# Neural-network predictions

tetragonal LiGaF4 (I41/a), Ga_Li + Li_Ga antisite pair, charge: 0; ML-r2SCAN; antisite pair formation energy (nearby sites) 2.08 eV
Rh5As2 (P63cm), As and Rh on each other's sites, charge: 0; ML-r2SCAN; antisite pair formation energy (nearby sites) 2.62 eV
monoclinic MgAl9FeSn (Cm), Al_Fe + Fe_Al antisite pair, charge: 0; ML-r2SCAN; antisite pair formation energy (nearby sites) 1.08 eV
orthorhombic CaSiO3 (Pnma), Ca_Si + Si_Ca antisite pair, charge: 0; ML-r2SCAN; antisite pair formation energy (nearby sites) 5.44 eV